Rough figures, taken from calculations and perturbed at random

We ran approximate HSE06 on sulfur at the oxygen position neighboring tin at the hafnium position in m-hafnium dioxide (remark: a level of S_O–Sn_Hf may be missing) and found that its E_bind for S_O (q = 0) + Sn_Hf (q = -2) ⇌ (S_O-Sn_Hf) (q = -2) (isolated defects minus complex) is 1.05 eV. When carbon at the aluminum position neighboring chlorine at the oxygen position in alpha-aluminium oxide in R-3c is calculated with approximate HSE06 (remark: C_Al–Cl_O(-3) has rearranged away from the named sites; C_Al–Cl_O can rearrange into a lower defect; the host may rearrange around C_Al(-3)), the E_bind for C_Al (q = -3) + Cl_O (q = +1) + e⁻ ⇌ (C_Al-Cl_O) (q = -3) (isolated defects minus complex) is 4.85 eV.